Surrogate-model predictions

| Crystal | Theory | Remark | W_sep [J/m^2] |
|---|---|---|---|
| R-3c TeO3(0001) on R-3c AlF3(0001) | estimated r2SCAN+rVV10 | - | 1.62 |
| t-ZrO2(001)/orthorhombic SrCO3(101) junction | estimated r2SCAN+rVV10 | - | 0.9 |
| cubic K2PdCl6(100)/anti-K2NiF4-type Ca4Bi2O(001) junction | estimated r2SCAN+rVV10 | - | 0.4 |
| monoclinic TaSb2(001)/cubic LaN(100) junction | estimated r2SCAN+rVV10 | this method failed a lab check: work of separation | 1.98 |
| CrB-type TaB(001)/tetragonal Sn(100) junction | estimated r2SCAN+rVV10 | - | 2.75 |
| Fm-3m Au(100) on Fm-3m Ir(100) | estimated r2SCAN+rVV10 | - | 3.47 |
| P-6m2 MoC(10-10) on Pm-3n Mo3Si(110) | estimated r2SCAN+rVV10 | - | 4.95 |
| cubic CoSi2(111)/cubic MgAg(110) junction | estimated r2SCAN+rVV10 | - | 2.26 |
| Fdd2 Y3Ge5(001) on P63/mmc CrSb(10-10) | estimated r2SCAN+rVV10 | - | 1.46 |
| orthorhombic Cu2SnTe3(010)/rhombohedral CsICl2(01-12) junction | estimated r2SCAN+rVV10 | this method failed a lab check: work of separation | 0.29 |
| cubic PdCu3(111)/cubic CdSe(100) junction | estimated r2SCAN+rVV10 | this method failed a lab check: work of separation | 1.58 |
| L12 Ni3Si(110)/orthorhombic CaTi2O4(001) junction | estimated r2SCAN+rVV10 | - | 2.37 |
| L12 PaIr3(100)/cubic RuTe2(100) junction | estimated r2SCAN+rVV10 | this method failed a lab check: work of separation | 2.45 |
| Pm-3m LuMg(100) on P63/mmc Hf(10-11) | estimated r2SCAN+rVV10 | - | 2.74 |
| I4/mmm Gd2BiO2(101) on P63/mmc Ti(0001) | estimated r2SCAN+rVV10 | - | 2.86 |
| cubic TaN(100)/face-centered cubic Pd(100) junction | estimated r2SCAN+rVV10 | - | 3.67 |
| Pa-3 MgTe2(100) on I4/mmm Rb2CaH4(001) | estimated r2SCAN+rVV10 | - | 0.22 |
| rhombohedral Ni3S2(10-11)/cubic YPt3(110) junction | estimated r2SCAN+rVV10 | - | 2.59 |
| cubic InAs(110)/wolframite-type InNbO4(110) junction | estimated r2SCAN+rVV10 | - | 0.68 |
| tetragonal MgSiAs2(100)/hexagonal K3Sb(0001) junction | estimated r2SCAN+rVV10 | - | 1.13 |
| body-centered cubic W(111)/CsCl-type PrMg(100) junction | estimated r2SCAN+rVV10 | - | 3.41 |
| P-3m1 SiTe2(10-10) on Fm-3m PrH2(111) | estimated r2SCAN+rVV10 | - | 1.37 |
| hexagonal Ti2AlC(0001)/orthorhombic Ru4Si3(001) junction | estimated r2SCAN+rVV10 | - | 4.91 |
| orthorhombic Cu2ZnSiS4(010)/trigonal La2O2Se(0001) junction | estimated r2SCAN+rVV10 | - | 0.58 |
| cubic ZrRu(100)/anti-K2NiF4-type Ca4Bi2O(001) junction | estimated r2SCAN+rVV10 | this method failed a lab check: work of separation | 2.21 |
| orthorhombic BaMgF4(010)/tetragonal SrHBr(001) junction | estimated r2SCAN+rVV10 | - | 0.4 |
| C49 ZrSi2(010)/cubic PtAl(100) junction | estimated r2SCAN+rVV10 | - | 2.84 |
| tetragonal Nb4O5(100)/Nowotny–Juza LiZnN(110) junction | estimated r2SCAN+rVV10 | this method failed a lab check: work of separation | 3.72 |
| tetragonal Mo2B(101)/orthorhombic Ir3Si4(100) junction | estimated r2SCAN+rVV10 | - | 4.8 |
| Li(110)/TaN(110) (rock salt type) interface | estimated r2SCAN+rVV10 | this method has passed no lab check, and failed one on pairs that react | 2.53 |
| hexagonal PdTe(10-11)/orthorhombic RuB2(100) junction | estimated r2SCAN+rVV10 | - | 2.54 |
| cubic NbO(100)/cubic BaSnO3(100) junction | estimated r2SCAN+rVV10 | this method failed a lab check: work of separation | 4 |